Learned estimates of DFT results (not calculations)

When migration of the O vacancy in La₃MoO₇ (Pmn2₁, No. 31) (ion charge: -2, path: the easiest) is calculated with ML-r2SCAN on a learned potential's paths, the migration energy is 0.55 eV.
When amorphous Ag₂₂S₃₀Se₄₈ is calculated with ML-r2SCAN with HSE06's shift (remark: a learned potential made the glass; this method failed a lab check), the predicted optical band gap Eg from the Tauc plot is 0.79 eV.
When single-layer tungsten disulfide supported on thallium (10-10) is calculated with ML-r2SCAN+rVV10 with HSE06 band edges (remark: this method failed a lab check), the φBn is 0.32 eV.
When the AlGaN₂ (0001)/Ti₃Au interface is calculated with ML-r2SCAN with HSE06 band edges (remark: this method failed a lab check), the φBn is 0.76 eV.
When K₂SnH₆ (Immm, No. 71) is calculated with ML-HSE06 hybrid DFT, the predicted bandgap energy is 2.69 eV.
We ran ML-HSE06 hybrid DFT on substitutional vanadium on the Mg site in MgZn₄Se₄S (Imm2, No. 44) (remark: further charges may be stable) and found that its donor level (+1/0) above Ev is 1.41 eV.
When LaBiTeO₆ (P-31c, No. 163) is calculated with ML-r2SCAN meta-GGA, the hole effective mass is 1.60 m_0.
We ran ML-r2SCAN meta-GGA on a Ba₂PN₃(001) slab (P-1, No. 2) and found that its surface energy is 0.56 J/m².
When YLa₂B₆ (P6/mmm, No. 191) is calculated with ML-r2SCAN meta-GGA, the predicted bandgap energy is 0.00 eV.
We ran ML-r2SCAN and r2SCAN+rVV10 on Al₇Te₈As (R3, No. 146) and found that its low-frequency dielectric constant is 9.2.
We ran ML-r2SCAN meta-GGA on crystalline Ta3CrC4 on amorphous HfSiO4 (remark: a learned potential made the glass) and found that its unrelaxed work of separation is 1.19 J/m².
When Sr₈Cd₃Mn₂O₁₃ (P1, No. 1) is calculated with ML-r2SCAN meta-GGA, the B0 is 102 GPa.
We ran ML-r2SCAN with HSE06 band edges on the AlGaN₂ (10-10)/silver interface (remark: this method failed a lab check) and found that its φBn is 2.17 eV.
We ran ML-DFT (PBEsol) on the (11-20) surface of LaWN3 (R3c) and found that its VBM depth below vacuum is 5.33 eV.
When Sᵢ in SrS (Fm-3m, No. 225) is calculated with ML-r2SCAN with HSE06 band edges (remark: further charges may be stable), the donor level (+1/0) above Ev is 0.39 eV.
We ran ML-r2SCAN meta-GGA on Na₆Li₆P₂BrClO₁₀ (F-43m, No. 216) and found that its electron effective mass m* is 0.53 m_0.